formula & method & remark & result \\
\hline
amorphous Si$_{0.76}$Ta$_{0.24}$O$_{1.06}$N$_{0.707}$ & ML-HSE06 & a learned potential made the glass & predicted band gap E$_{g}$ including band-tail states 3.24 eV \\
amorphous Sb$_{13}$Ge$_{21}$S$_{66}$ & ML-HSE06 & a learned potential made the glass & predicted band gap excluding tail states 2.90 eV \\
amorphous Si61Sc39 oxynitride with 7% N & ML-HSE06 & a learned potential made the glass & predicted band gap E$_{g}$ including band-tail states 4.88 eV \\
amorphous Al60Si29Sr11 oxide & ML-r2SCAN & a learned potential made the glass & predicted band gap E$_{g}$ including band-tail states 4.30 eV \\